Estimated by a model fitted to DFT

Task: estimate the ML-predicted DFT-HSE06 result for V_{O}-Te_{O} in monoclinic gallia (remark: shallow levels aren't counted).
Answer: transition level above valence band (+2/0) 2.95 eV

Q: What does ML-estimated DFT-HSE06 give for Zn_{Al}-Te_{O} in alpha-aluminium oxide (R3̄c, No. 167) (remark: shallow levels aren't counted)?
A: The transition level above valence band (+5/+4) is 0.03 eV.

Q: What does surrogate DFT-HSE06 give for K on Hf's site next to interstitial K in monoclinic HfO2 (P21/c) (remark: shallow levels aren't counted)?
A: The transition level above valence band (0/-2) is 1.63 eV.

Task: estimate the ML-DFT-HSE06 result for vanadium at an interstitial site adjacent to vanadium at an interstitial site in elemental silicon (remark: shallow levels aren't counted).
Answer: transition level above valence band (+2/+1) 0.42 eV

Q: What does ML-predicted DFT-HSE06 give for V_{Ge}-V_{Ge} in alpha-quartz germanium oxide (remark: shallow levels aren't counted)?
A: The transition level above valence band (0/-1) is 3.47 eV.

Task: estimate the ML-estimated DFT-HSE06 result for V_{C}-Cl_{C} in beta-carborundum (remark: shallow levels aren't counted).
Answer: transition level above valence band (+1/0) 2.21 eV

Q: What does ML-predicted DFT-HSE06 give for Te_{O}-As_{Y} in cubic yttrium(III) oxide (remark: shallow levels aren't counted)?
A: The transition level above valence band (+6/+4) is 0.38 eV.

Task: estimate the surrogate DFT-HSE06 result for Ti_{B}-Mg_{B} in c-boron nitride (remark: shallow levels aren't counted).
Answer: transition level above valence band (0/-1) 4.59 eV

Q: What does ML-DFT-HSE06 give for Zn_{Zr}-C_{O} in monoclinic zirconium oxide (remark: shallow levels aren't counted)?
A: The transition level above valence band (+2/+1) is 3.47 eV.

Q: What does ML-predicted DFT-HSE06 give for Si on N's site next to Sr on Si's site in beta-Si3N4 (P63/m) (remark: shallow levels aren't counted)?
A: The transition level above valence band (+3/+2) is 1.28 eV.

Q: What does ML-estimated DFT-HSE06 give for Cuᵢ-Al_{C} in carbon (Fd3̄m, No. 227) (remark: shallow levels aren't counted)?
A: The transition level above valence band (+1/0) is 0.36 eV.

Task: estimate the ML-predicted DFT-HSE06 result for Lu_{Ga}-Be_{Ga} in indium gallium zinc oxide (P2/m, No. 10) (ordered mixed crystal) (remark: shallow levels aren't counted).
Answer: transition level above valence band (0/-1) 0.89 eV

Task: estimate the surrogate DFT-HSE06 result for Sb_{Zn}-C_{Zn} in zinc telluride (remark: shallow levels aren't counted).
Answer: transition level above valence band (-1/-3) 2.06 eV

Task: estimate the ML-predicted DFT-HSE06 result for Coᵢ-Be_{In} in c-indium sesquioxide (remark: shallow levels aren't counted).
Answer: transition level above valence band (+2/+1) 1.27 eV